{"compound": "AgCuLa2", "space_group": "P4/mmm", "method": "ML-r²SCAN", "plasma frequency [eV]": 4.8}
{"compound": "Ag5RhSr6", "space_group": "Cmmm", "method": "ML-r²SCAN", "plasma frequency [eV]": 4.2}
{"compound": "InPd8Te2", "space_group": "Cm", "method": "ML-r²SCAN", "plasma frequency [eV]": 3.3}
{"compound": "Ca2C12HF", "space_group": "P-6m2", "method": "ML-r²SCAN", "plasma frequency [eV]": 4.5}
{"compound": "Sn3P4", "space_group": "R-3m", "method": "ML-r2SCAN+rVV10", "plasma frequency [eV]": 2.7}
{"compound": "In2Pd3PtSe6", "space_group": "P4/mmm", "method": "ML-r2SCAN+rVV10", "plasma frequency [eV]": 2.5}
{"compound": "Al14MgPt", "space_group": "Amm2", "method": "ML-r²SCAN", "plasma frequency [eV]": 7.1}
{"compound": "VAl5Pt6", "space_group": "Cmmm", "method": "ML-r²SCAN", "plasma frequency [eV]": 4.0}
{"compound": "Ag2Ba8CoNi4Sc2", "space_group": "C2/m", "method": "ML-r²SCAN", "plasma frequency [eV]": 1.7}
{"compound": "CaCo2Ga3", "space_group": "P6/mmm", "method": "ML-r²SCAN", "plasma frequency [eV]": 2.3}
{"compound": "ZrNiIrZn", "space_group": "I-4m2", "method": "ML-r²SCAN", "plasma frequency [eV]": 4.8}
{"compound": "AgMg3Rh", "space_group": "Cmcm", "method": "ML-r²SCAN", "plasma frequency [eV]": 5.7}
{"compound": "PdScY2", "space_group": "R3", "method": "ML-r²SCAN", "plasma frequency [eV]": 1.5}
{"compound": "ClNTc", "space_group": "Pmmn", "method": "ML-r2SCAN, from the Fermi surface", "⟨ħω_p⟩ [eV]": 3.1}
{"compound": "FeGa4RhY2", "space_group": "Amm2", "method": "ML-r²SCAN", "plasma frequency [eV]": 2.8}
{"compound": "Ta2Ti5Y", "space_group": "I4/mmm", "method": "ML-r²SCAN", "plasma frequency [eV]": 3.2}
{"compound": "La2P3Pd4", "space_group": "I-4m2", "method": "ML-r²SCAN", "plasma frequency [eV]": 2.7}
{"compound": "BaGaInPd2", "space_group": "P4/nmm", "method": "ML-r²SCAN", "plasma frequency [eV]": 4.4}
{"compound": "Au2Bi2CaIn4Sr", "space_group": "R3m", "method": "an ML model of the bands' velocities (r2SCAN, with PBEsol's spin-orbit correction)", "Drude plasma frequency calculated with r2SCAN [eV]": 2.8}
{"compound": "Ag2Mn5", "space_group": "C2/c", "method": "ML-r²SCAN", "plasma frequency [eV]": 2.6}
{"compound": "Al20As3La4Pd8Pt", "space_group": "R-3m", "method": "ML-r²SCAN", "plasma frequency [eV]": 3.4}
{"compound": "Au4Ba3Ga9Sr6Zn2", "space_group": "Imm2", "method": "ML-r²SCAN", "plasma frequency [eV]": 2.6}
{"compound": "Ca2Pt6AlB", "space_group": "R-3m", "method": "ML-r²SCAN", "plasma frequency [eV]": 3.6}
{"compound": "MgPd3P", "space_group": "P21/c", "method": "ML-r²SCAN", "plasma frequency [eV]": 3.1}